## MnW3(CO4)6 (P1, No. 1)
ML-r2SCAN+U shifted to the HSE06 gap results
refractive index at 589 nm: 1.99

## Zn12P2PbS8O10 (C222, No. 21)
ML-r2SCAN shifted to the HSE06 gap results
refractive index at 589 nm: 2.24

## BaLaAgTeSe2 (Cmcm, No. 63)
ML-r2SCAN+rVV10 shifted to the HSE06 gap results
refractive index at 589 nm: 2.82

## Ba2DyPO6 (Fm-3m, No. 225)
ML-r2SCAN shifted to the HSE06 gap results
refractive index at 589 nm: 1.97

## HgPdInF6 (C2, No. 5)
ML-r2SCAN shifted to the HSE06 gap results
refractive index at 589 nm: 1.79

## BiBS3 (P21/c, No. 14)
ML-r2SCAN shifted to the HSE06 gap results
refractive index at 589 nm: 3.09

## Sr3ClO6 (R-3, No. 148)
ML-r2SCAN shifted to the HSE06 gap results
refractive index at 589 nm: 1.79

## Pb8MnMg2F24 (P21/c, No. 14)
ML-r2SCAN+U shifted to the HSE06 gap results
refractive index at 589 nm: 1.74

## RbFeMo2O8 (P-3, No. 147)
ML-r2SCAN+U shifted to the HSE06 gap results
refractive index at 589 nm: 1.96

## As2Pd3Se4S4 (Pm)
ML-r2SCAN+rVV10 shifted to the HSE06 gap results
refractive index at 589 nm: 3.89

## Na3PaS4 (Cmmm, No. 65)
ML-r2SCAN shifted to the HSE06 gap results
refractive index at 589 nm: 2.33

## Sr2DyNbO6 (Cmmm, No. 65)
ML-r2SCAN shifted to the HSE06 gap results
refractive index at 589 nm: 2.05